Formula & Symmetry & Case & Method & Remark & Transition level above valence band (0/-1) [eV] \\
\hline
HgSeS₃ & P3₁ & Rh-for-Hg substitution (Rh_Hg) & ML-r2SCAN+rVV10 with HSE06 band edges & further charges may be stable & 1.6 \\
GeSeO & P2₁/c & Al-for-Ge substitution (Al_Ge) & ML-r2SCAN+rVV10 with HSE06 band edges & further charges may be stable & 0.8 \\
Cd₈Te₇Se & F4̄3m & N-for-Te substitution (N_Te) & ML-r2SCAN+rVV10 with HSE06 band edges & further charges may be stable & 0.1 \\
BiInTe & Cm & vacancy on the Bi sublattice (V_Bi) & ML-HSE06 hybrid DFT & further charges may be stable & 0.7 \\